Rough figures, taken from calculations and perturbed at random

Compound	Space group	System	Functional	Binding energy (positive if they attract) (C_i(-1) + F_i(+1) → C_i–F_i(0)) [eV]
diamond cubic Si	Fd-3m	C_i interstitial next to a F_i interstitial	approximate HSE06	2.29